Surrogate-model predictions

Fm-3m Ir2P(111) on R-3m NaInSe2(10-11); estimated r2SCAN+rVV10 (remark: this method failed a lab check: work of separation); work of separation 1.32 J/m²
cubic Cu(100) grown on rhombohedral Zr₃O(101̄1); estimated r2SCAN+rVV10; work of separation 3.27 J/m²